Values estimated by a neural network for known or invented materials (not calculations):

[ML-DFT-r2SCAN] Ba2Cu7ZnP3 (I-4m2, No. 119): elastic constant (C13) = 60 GPa
[ML-r2SCAN+rVV10] Sr2CaN2 (P21/c, No. 14): elastic constant (C13) = 43 GPa
[ML-r2SCAN+rVV10] Mg2HgTe3 (Cc, No. 9): elastic constant (C13) = 27 GPa
[ML-DFT-r2SCAN] Bi2Pd4Sn3Rb (P-4m2, No. 115): elastic constant (C13) = 44 GPa
[ML-r2SCAN+rVV10] C4H4O6Hf (P212121, No. 19): elastic constant (C13) = 27 GPa
[ML-DFT-r2SCAN] Ce3Co4Si6Os2 (R3m, No. 160): elastic constant (C13) = 81 GPa
[ML-DFT-r2SCAN] Zr5In4Al (I4/mmm): elastic constant (C13) = 73 GPa
[ML-DFT-r2SCAN] Y6IIn2 (P-62m, No. 189): elastic constant (C13) = 39 GPa
[ML-DFT-r2SCAN] Sr4CaO5 (I4/m): elastic constant (C13) = 52 GPa
[ML-DFT-r2SCAN] Ba2InNbO6 (barium indium niobate) (C2/m, No. 12): elastic constant (C13) = 110 GPa
[ML-DFT-r2SCAN] Ba2MgBiO6 (P21/c, No. 14): elastic constant (C13) = 74 GPa
[ML-DFT-r2SCAN] Cu4ZnAl (C2/m, No. 12): elastic constant (C13) = 94 GPa
[ML-DFT-r2SCAN] Sc9Al16Zn3Sn8Ru2 (Cm): elastic constant (C13) = 51 GPa
[ML-DFT-r2SCAN] Mg2HgF6 (P2): elastic constant (C13) = 64 GPa
[ML-DFT-r2SCAN] Mg2MnFeN4 (I-4, No. 82): elastic constant (C13) = 120 GPa
[ML-r2SCAN+rVV10] Ba9Al3Zn2P13 (R3c, No. 161): elastic constant (C13) = 29 GPa
[ML-DFT-r2SCAN] CaSc8Si9 (Cmcm): elastic constant (C13) = 51 GPa
[ML-DFT-r2SCAN] La6Gd2O11 (P63mc, No. 186): elastic constant (C13) = 82 GPa
[ML-DFT-r2SCAN] Cu3HfTe4 (P21/m): elastic constant (C13) = 21 GPa
[ML-DFT-r2SCAN] Nb18In3GaNi3Pt8 (P4mm): elastic constant (C13) = 148 GPa
[ML-DFT-r2SCAN] MnBe2As2 (P-3m1, No. 164): elastic constant (C13) = 39 GPa
[ML-DFT-r2SCAN] ZrMoSn (P-62m, No. 189): elastic constant (C13) = 114 GPa
[ML-DFT-r2SCAN] LaY2Mn (P4/mmm, No. 123): elastic constant (C13) = 27 GPa
[ML-DFT-r2SCAN] SrAuPtLa (R3m): elastic constant (C13) = 35 GPa